Estimates for ideal, clean interfaces

formula, theory, remark, work of separation [J/m²]
MgGeAs2(001) covered by ScAl3(100), ML-predicted r2SCAN+rVV10, this method failed a lab check: work of separation, 1.9
VN(100) covered by LaMg2(100), ML-predicted r2SCAN+rVV10, -, 1.65
NdSF(001) covered by ZrAl3(001), ML-predicted r2SCAN+rVV10, this method failed a lab check: work of separation, 1.63
P63/mmc Zr2InN(0001) on R-3m RbLaS2(0001), ML-predicted r2SCAN+rVV10, this method failed a lab check: work of separation, 0.33